# Surrogate-model predictions (not first-principles results)

According to ML-r²SCAN+rVV10, amorphous zirconium silicon oxynitride (Zr0.81Si0.19O1.581N0.279) (remark: a learned potential made the glass) has an energy of formation from the elements of -3.21 eV atom⁻¹. According to ML-HSE06+SOC, the AlxGa1−xP (x = 0.75)/GaAs interface on AlP0.75Sb0.25(001) (remark: this method failed a lab check) has a band offset CBM(second layer) − CBM(first layer) of 0.25 eV.